A machine-learned model estimated all of the following values to approximate the stated functional; they are not calculations or measurements. Some random noise has been added.

Using estimated HSE06, we find that the total neutral-cluster binding energy for the SbSeV complex in Si is 4.68 eV.
Within estimated r2SCAN, the segregation energy (negative when the best interface site is more stable than a site inside the semiconductor) for Ga at a site normally held by Si at the plane of contact between IrSi and SiGe(110) (remark: an idealized interface) comes to -0.29 eV.
Question: For a substitutional Si atom next to the Re-on-Ge substitution in germanium, what is the binding energy (energy released when two neutral defects form a neutral pair) in estimated HSE06? Answer: about 0.17 eV.
When the SbV complex in germanium after capturing interstitial H is treated with estimated HSE06, the interstitial trapping energy (energy before capture minus energy after, neutral charge states throughout) is 2.1 eV.
When one Fe atom in an interstitial position and interstitial Cu on neighbouring sites in Ge (Fd-3m) (remark: all defects neutral) is treated with estimated HSE06, the pair binding energy is 0.9 eV.
In estimated HSE06, the defect binding energy (pair and separate parts all uncharged, positive means bound) associated with Ge containing an extra Pd atom between lattice sites and substitutional Si on the Ge site as nearest neighbours is about 0.14 eV.
Method: estimated r2SCAN; property: separation energy per unit area (after relaxation, impurity kept on the side that minimizes the energy); structure: the Cr(110)/sinoite-type Si2N2O(110) stack with an amount of N equivalent to 0.83 ML between the layers (remark: not checked against measurements); value: 1.12 J/m².
In the estimated HSE06 description of a single Mn interstitial in the first coordination shell of the Mo_i defect in zinc-blende GaSb (remark: all defects neutral), the defect-defect binding energy is 2.23 eV.
Our estimated HSE06 estimate of the trap binding energy (last interstitial only, all species neutral, positive if trapped) for interstitial B bound to the S4V complex in Ge (Fd-3m) is about 3.5 eV.
With the estimated HSE06 functional, the total association energy (energy released when the vacancy and all dopants come together, all species neutral) for a cluster of two Se and two In substituted next to a vacancy in germanium works out to 6.23 eV.
According to estimated HSE06, the neutral-pair binding energy (positive when the pair is more stable than its separate neutral parts) for one S atom in place of a host As atom directly beside Ta at an interstitial site in In0.5Ga0.5As, with In and Ga in alternate (001) planes (the real alloy is mostly random) equals 0.53 eV.
Estimated r2SCAN+rVV10 predicts the work of separation for Sb(0001)/delafossite-type PdCoO2(01-12) with an amount of Cl equivalent to 0.88 ML between film and substrate (remark: this method has passed no lab check, and failed one on pairs that react) to be about 0.85 J/m2.
Note that the estimated r2SCAN bulk-to-interface transfer energy (dopant energy at the best interface site minus that in the semiconductor) for the Mn interstitial at the SiGe(110) face beneath a layer of Ir (remark: an idealized interface) is -1.95 eV.
Entry for the 1NN complex of Au at a site normally held by Si with Zn at an interstitial site in silicon (remark: all defects neutral): estimated HSE06 pairwise binding energy = 1.61 eV.
Next is the defect in silicon made by adding one Ta atom in an interstitial position to the dopant-decorated vacancy Bi3V (remark: all defects neutral), where estimated HSE06 puts the stepwise interstitial binding energy at 1.52 eV.
For a single H atom replacing Ge and interstitial Cu in adjacent positions in the germanium lattice, the pair binding energy (neutral charge states, negative if unbound) expected from estimated HSE06 is 2.7 eV.
With estimated r2SCAN, the dopant segregation energy (best interface site relative to the semiconductor interior, negative if the interface is preferred) for a single Al atom replacing Si at the SiGe(110) face beneath a layer of Yb (remark: an idealized interface) is -0.9 eV.
This section concerns a single O interstitial where PdAs2 meets Si(001) (remark: an idealized interface), whose interface segregation energy (lowest-energy interface site minus semiconductor bulk site) in estimated r2SCAN is -0.3 eV.
